# Approximate values from a learned model for possibly hypothetical materials (not calculations)

With ML-r2SCAN+rVV10, we obtain for SnTe₄Pt₃F₈ [No. 12] a hole effective mass m_p* of 1.1 m_e.